The numbers that follow are not calculations or measurements: all are machine-learned estimates of what the specified method would give. Some random noise has been added.

This section concerns Zn (0001) on W-terminated tungsten carbide-structured WC (0001) with F at a dose of 7.8e14 cm^-2 trapped beneath the film (remark: this method has passed no lab check, and failed one on pairs that react), whose separation energy per unit area (after relaxation, impurity kept on the side that minimizes the energy) in estimated r2SCAN+rVV10 is 0.7 J/m².
The estimated r2SCAN relaxed interfacial work of separation for a film of Bi (0001) on Mo-terminated cubic perovskite-structured SrMoO3 (001) with an amount of Cl equivalent to 1.67 ML at the interface (remark: not checked against measurements) is 0.58 J/m².
Density functional theory with estimated r2SCAN+rVV10 puts the relaxed work of separation for the Ag (111)-on-GeO2 (101) (rutile type) interface carrying S at 4.3 atoms per nm² (remark: this method failed a lab check: a work of adhesion's change between two substrates) at 0.5 J/m².
Our estimated r2SCAN estimate of the relaxed adhesion energy (work per area to split the interface, minimized over which surface keeps the impurity) for an interface holding 11.5 atoms/nm² of Si between Au (001) and aluminium diboride-structured ScB2 (10-11) (remark: not checked against measurements) is 1.75 J/m².
Evaluating the relaxed separation work (lower of the values for leaving the impurity on the film or on the substrate) for Au (111)/rutile-structured SnO2 (110) with F impurities at 9.3e14 cm⁻² between film and substrate (remark: this method failed a lab check: a work of adhesion's change between two substrates) with estimated r2SCAN+rVV10 gives 1.8 J/m².
The work of adhesion (energy per area to part the interface into relaxed surfaces, leaving the impurity where the energy is lower) obtained with estimated r2SCAN+rVV10 for the Pt (111)/rhombohedral oxyfluoride-structured YOF (0001) stack with 9.2 B atoms per square nanometre between the layers (remark: this method failed a lab check: a work of adhesion's change between two substrates) is about 0.5 J/m².
